Surrogate-model predictions

ML-HSE06 gives a K atom occupying a W site next to Te on the S site in 2H-WS2 (P63/mmc) a binding energy of the pair in charge state -1 of 0.65 eV. ML-estimated HSE06 gives Hf substituting for Mg next to Li at a Mg site in B1 MgO a neutral complex dissociation energy of 6.02 eV.